# Surrogate-model predictions for real and hypothetical materials (not first-principles results)

tetragonal Mg3TaCu12 (space group P4/mmm, tetragonal)
functional: ML-r²SCAN
interband contribution to ε2 at 5 eV: 6.07

LiSrS2 (space group P-1)
functional: ML-r²SCAN
stiffness coefficient c44: 23.0 GPa